Machine-learning estimates, not calculations

Crystal, Case, Theory, Remark, Result
diamond-cubic Ge, B on Ge's site next to interstitial Cr, ML-estimated HSE06, -, binding energy evaluated at the valence band's top 0.63 eV
α-Al2O3, first-neighbour pair formed by Ba substituting for Al and Zn substituting for Al, ML-predicted HSE06, shallow levels aren't counted, E(0/-1) − E_VBM 1.59 eV
zincite (ZnO), Ga_Zn-Zn_i complex, ML-HSE06, -, binding energy evaluated at the conduction band's bottom -0.55 eV
silicon, Cl_Si-Se_Si complex, surrogate HSE06, shallow levels aren't counted, +2/+1 charge-state transition energy above the VBM 0.51 eV
SnO, "Ta interstitial [+5], tetragonal", ML-estimated r2SCAN, -, activation energy for migration 1.47 eV
4H-SiC, Si on C's site next to a vacancy of Si, estimated HSE06, shallow levels aren't counted, transition level below conduction band (+3/+2) 3.12 eV
zinc-blende ZnSe, C on Zn's site next to a vacancy of Zn, surrogate HSE06, -, binding energy when E_F lies at mid-gap 1.85 eV
"Hf0.5Zr0.5O2 in hafnia's polar orthorhombic form, with Hf and Zr in alternate (001) planes", B_Zr-C_Hf pair, ML-estimated HSE06, -, binding energy of the -1 complex 0.97 eV